Formula	Symmetry	System	Theory	Remark	Result
Y8Ni2Pd	C2/m	-	ML-r²SCAN	-	predicted band gap 0.00 eV
AgAlO2	Pna21	interstitial H	ML-DD-RSH-CAM	further charges may be stable	transition level above valence band (+1/0) 3.59 eV